Machine-learning estimates for known or invented materials (not calculations):

At the ML-r2SCAN with HSE06's shift level, TiO2–HfO2–Al2O3–Sc2O3 glass (54.7 mol% TiO2, 29.1 mol% HfO2, 13.4 mol% Al2O3, 2.9 mol% Sc2O3) (remark: a learned potential made the glass; this method failed a lab check) shows an estimated E_Tauc of 4.22 eV. At the ML-r²SCAN level, the (101) surface of LiMg4Cd2Ga (I4/mcm) shows a vacuum work function of 3.68 eV. According to ML-r2SCAN+rVV10, monolayer InSe on Ru(10-11) has an unrelaxed interfacial cleavage energy of 3.56 J m-2. At the ML-HSE06 + spin-orbit coupling level, the Si1−xGex (x = 0.3125)/ZnS1−xTex (x = 0.1875) interface on InP(001) (remark: this method failed a lab check) shows an Ev(Si0.6875Ge0.3125) - Ev(ZnS0.8125Te0.1875) of 0.79 eV. According to ML-r²SCAN, AgFrMgF6 (#163) has a conduction-band effective mass of 32 m_e. According to ML-r2SCAN+rVV10, a neutral S vacancy in CsGdS4 (P4/nbm) (S-rich) has an E_f of 1.14 eV. According to ML-r²SCAN, the (331) surface of LiCoGa2 (Fm-3m) has a DFT-r2SCAN CH3 adsorption energy of 0.55 eV. According to ML-r²SCAN, LaSn3 in contact with β-Ga2O3(001) has an interfacial energy γ of -0.91 J m-2. According to ML-r2SCAN+rVV10, Pnma NdGaO3(110) on R-3m KLaS2(0001) (remark: this method failed a lab check) has a work of separation of 0.60 J m-2. According to ML-r²SCAN, Sr4SiNi12SnP2 (R-3m) has a plasma energy of 2.41 eV. At the ML-r2SCAN+U level, ThNbCoO5 (#14) shows a conduction-band effective mass of 3.8 m_e. At the ML-r²SCAN level, the (10-10) face of BaYZn3GaO7 (#186) shows a surface energy σ of 1.18 J m-2.